compound  symmetry  theory  long-wavelength Δn
C12H9LiO3S2  P-1, triclinic  ML-r2SCAN+rVV10 shifted to the HSE06 gap  0.46